# A fitted model's guesses for materials that may not exist

Q: What does ML-r2SCAN meta-GGA give for PtMo6O20 (P-1) (remark: without LO-TO splitting)?
A: The highest-frequency Γ mode without LO–TO splitting is 1017 cm-1.

Q: What does ML-HSE06 hybrid DFT give for Au2PbSiCl8 (P2/m)?
A: The estimated bandgap is 2.97 eV.